Properties predicted by machine learning for materials that may not exist (not calculations)

ML-r2SCAN+rVV10 predicts that the (12-1) surface of TlSrAsS4 (P2_1/m) has an ionisation energy of 5.67 eV.
ML-DFT-r2SCAN predicts that the (010) surface of BO(OH) (Pmn2_1) has an ionisation energy of 6.97 eV.
ML-DFT-r2SCAN gives the (001) surface of Dy2O3 (Pbcn) (remark: 4f levels left out) an ionisation energy of 5.83 eV.
ML-DFT-r2SCAN predicts that the (110) surface of LaAg2BiO2S2 (P4mm) has an ionisation energy of 4.76 eV.